# Estimates from a network trained on simulations for known or invented materials

AlBO3 (Pnma, No. 62), B and Al on each other's sites, charge: 0 | ML-r2SCAN | energy to exchange two nearby atoms 5.05 eV
In(101)/1L-MoSe2 | ML-r2SCAN+rVV10 | unrelaxed work of separation 0.44 J/m²